Machine-learning estimates, not calculations

hexagonal Zr(10-11)/tetragonal NbAs(103) stack; ML-predicted r2SCAN+rVV10; work of separation 4.08 J/m²
chalcopyrite MgGeAs₂(001)/rhombohedral GeTe(11-20) stack; ML-predicted r2SCAN+rVV10; work of separation 0.87 J/m²